Surrogate-model predictions

We ran ML-predicted r2SCAN+rVV10 on hexagonal Ru₂B₃(101̄2) deposited on monoclinic Bi₂O₃(010) (remark: this method failed a lab check: work of separation) and found that its work of separation is 1.46 J m⁻².
When orthorhombic Ti₆Ge₅(011) deposited on tetragonal ZrAl₃(101) is calculated with ML-predicted r2SCAN+rVV10, the work of separation is 2.96 J m⁻².
We ran ML-predicted r2SCAN+rVV10 on orthorhombic Pd₇Se₄(110) deposited on fluorite-type DyH₂(111) and found that its work of separation is 2.35 J m⁻².
When orthorhombic Cu₃Ge(100) deposited on β′-TaRu(101) is calculated with ML-predicted r2SCAN+rVV10, the work of separation is 3.66 J m⁻².
We ran ML-predicted r2SCAN+rVV10 on SiO₂(001) (P4₁2₁2) deposited on marcasite-type OsSb₂(101) and found that its work of separation is 1.75 J m⁻².
When cubic ZrN(100) deposited on rhombohedral Ni₃Se₂(011̄2) is calculated with ML-predicted r2SCAN+rVV10, the work of separation is 1.17 J m⁻².
We ran ML-predicted r2SCAN+rVV10 on P4/mmm NbRu(101) on Fm-3m MgO(100) (remark: this method failed a lab check: work of separation) and found that its work of separation is 1.63 J m⁻².
We ran ML-predicted r2SCAN+rVV10 on tetragonal V₃B₂(201) deposited on cubic RbH(110) (remark: this method failed a lab check: work of separation) and found that its work of separation is 1.38 J m⁻².
When rock-salt CdO(100) deposited on orthorhombic FeP₂(101) is calculated with ML-predicted r2SCAN+rVV10, the work of separation is 1.67 J m⁻².
When Fm-3m Li3Sb(110) on Fd-3m Si(110) is calculated with ML-predicted r2SCAN+rVV10, the work of separation is 1.42 J m⁻².
When Pm-3m ScPt3(110) on P6/mmm YB2(10-10) is calculated with ML-predicted r2SCAN+rVV10, the work of separation is 5.55 J m⁻².
When F-43m ZnSe(100) on P21/c NdS2(010) is calculated with ML-predicted r2SCAN+rVV10, the work of separation is 0.98 J m⁻².